Estimates from a network trained on simulations for known or invented materials (not calculations).

| Compound | Symmetry | Functional | Remark | Result |
|---|---|---|---|---|
| BaCa₂Ge₃O₉ | P1̄ | ML-r²SCAN | - | largest phonon frequency in the Brillouin zone 883 cm⁻¹ |
| amorphous Ta₅₂Ga₁₂Sb₃₆ alloy (at.%) | - | ML-r²SCAN+rVV10 | a learned potential made the glass | average atomic coordination 9.5 |